Estimated by a model fitted to DFT

compound	theory	remark	result
tetragonal molybdenum dioxide (101) grown on rhombohedral KHoS2(10-14)	estimated r2SCAN+rVV10	this method failed a lab check: work of separation	work per unit area to separate the interface into two free surfaces 0.97 J/m2
interface between gallium(010) and Si-terminated A15-structured trimolybdenum silicide (110)	estimated r2SCAN+rVV10	this method has passed no lab check, and failed one on pairs that react	reversible work per unit area to separate the interface into two free surfaces 2.02 J/m2
L12 VRh3(100) grown on hexagonal YGa2(10-11)	estimated r2SCAN+rVV10	-	work per unit area to separate the interface into two free surfaces 3.78 J/m2
hexagonal Nb2AlC(10-10) grown on simple cubic polonium(100)	estimated r2SCAN+rVV10	-	work per unit area to separate the interface into two free surfaces 1.57 J/m2
hexagonal tungsten carbide (10-10) grown on orthorhombic molybdenum digermanide (001)	estimated r2SCAN+rVV10	-	work per unit area to separate the interface into two free surfaces 3.8 J/m2
interface between thallium(0001) and rock salt-structured zirconium carbide (110)	estimated r2SCAN+rVV10	this method has passed no lab check, and failed one on pairs that react	reversible work per unit area to separate the interface into two free surfaces 1.83 J/m2
tetragonal silver pertechnetate (001) grown on ferroelectric orthorhombic hafnium oxide (100)	estimated r2SCAN+rVV10	-	work per unit area to separate the interface into two free surfaces 1.78 J/m2
hexagonal LaZn5(10-10) grown on tin selenide (010) (Cmcm)	estimated r2SCAN+rVV10	this method failed a lab check: work of separation	work per unit area to separate the interface into two free surfaces 1.31 J/m2
cubic zirconium nitride (100) grown on cubic LaPb3(110)	estimated r2SCAN+rVV10	-	work per unit area to separate the interface into two free surfaces 1.22 J/m2
γ-Mg2GeO4(110) grown on tetragonal PZT 50/50 (100) [perovskite (110)]	estimated r2SCAN+rVV10	-	work per unit area to separate the interface into two free surfaces 3.22 J/m2
hcp erbium(10-10) grown on hexagonal YCu5(0001)	estimated r2SCAN+rVV10	-	work per unit area to separate the interface into two free surfaces 3.09 J/m2
Fd-3m LaRh2(111) on P63/mmc Mg(10-10)	estimated r2SCAN+rVV10	-	work per unit area to separate the interface into two free surfaces 2.19 J/m2
interface between palladium(001) and rock salt-structured titanium carbide (001)	estimated r2SCAN+rVV10	this method has passed no lab check, and failed one on pairs that react	reversible work per unit area to separate the interface into two free surfaces 2.92 J/m2
interface between osmium(0001) and Nb-terminated aluminium diboride-structured niobium diboride (0001)	estimated r2SCAN+rVV10	this method has passed no lab check, and failed one on pairs that react	reversible work per unit area to separate the interface into two free surfaces 6.17 J/m2
cubic Laves phase YRh2(110) grown on orthorhombic trinickel boride (010)	estimated r2SCAN+rVV10	-	work per unit area to separate the interface into two free surfaces 4.11 J/m2
tetragonal yttrium disilicide (001) grown on cubic SiGe(110)	estimated r2SCAN+rVV10	this method failed a lab check: work of separation	work per unit area to separate the interface into two free surfaces 1.76 J/m2
loellingite iron diarsenide (001) grown on cubic SnF3(111)	estimated r2SCAN+rVV10	-	work per unit area to separate the interface into two free surfaces 0.77 J/m2
cubic cobalt disilicide (111) grown on β-ZrMo2O8(20-1)	estimated r2SCAN+rVV10	this method failed a lab check: work of separation	work per unit area to separate the interface into two free surfaces 1.56 J/m2
interface between molybdenum(110) and orthorhombic perovskite-structured yttrium orthoaluminate (100)	estimated r2SCAN+rVV10	this method failed a lab check: a work of adhesion's change between two substrates	reversible work per unit area to separate the interface into two free surfaces 1.86 J/m2
P63/mmc MoTe2(0001) on Fdd2 Ba3P4(010)	estimated r2SCAN+rVV10	-	work per unit area to separate the interface into two free surfaces 0.45 J/m2
P-6m2 WC(10-10) on Fm-3m LaN(100)	estimated r2SCAN+rVV10	this method failed a lab check: work of separation	work per unit area to separate the interface into two free surfaces 1.77 J/m2
hexagonal Ti2InN(0001) grown on hexagonal Mo2GaC(0001)	estimated r2SCAN+rVV10	-	work per unit area to separate the interface into two free surfaces 6.21 J/m2
B2 PrCd(110) grown on monoclinic gallium(III) selenide (010)	estimated r2SCAN+rVV10	this method failed a lab check: work of separation	work per unit area to separate the interface into two free surfaces 1.84 J/m2
P42/nmc HfO2(001) on Fm-3m Cs2TeBr6(100)	estimated r2SCAN+rVV10	-	work per unit area to separate the interface into two free surfaces 0.22 J/m2